Estimated by a model fitted to DFT

The lithium-zirconium pair (Li_i–Zr_Hf) in ferroelectric orthorhombic hafnium oxide was studied in surrogate hybrid DFT (HSE06), where its pairing energy (positive if bound) for Zr_Hf′ + Li_i′ -> (Zr_Hf-Li_i)′′ equals 0.27 eV.
Within ML-hybrid DFT (HSE06), W on Al's site next to interstitial O in α-Al2O3 (R-3c) is found to have a pairing energy (positive if bound) for W_Al^× + O_i′′ -> (W_Al-O_i)′′ of 1.09 eV.
The gallium-arsenic pair (GaN–AsN) in wurtzite gallium nitride was studied in ML-predicted hybrid DFT (HSE06), where its pairing energy (positive if bound) for As_N^× + Ga_N^•• -> (As_N-Ga_N)^•• equals 0.95 eV.
C on La's site next to N on O's site in hexagonal La2O3 (P-3m1) was studied in estimated hybrid DFT (HSE06), where its pairing energy (positive if bound) for C_La^• + N_O′ -> (C_La-N_O)^× equals 1.16 eV.